Estimates from a network trained on simulations for materials that may not exist

- KThSe2F (P21/m), F migration by the vacancy mechanism, charge: -1, path: the easiest: ML-HSE06 on a learned potential's paths E_m 0.89 eV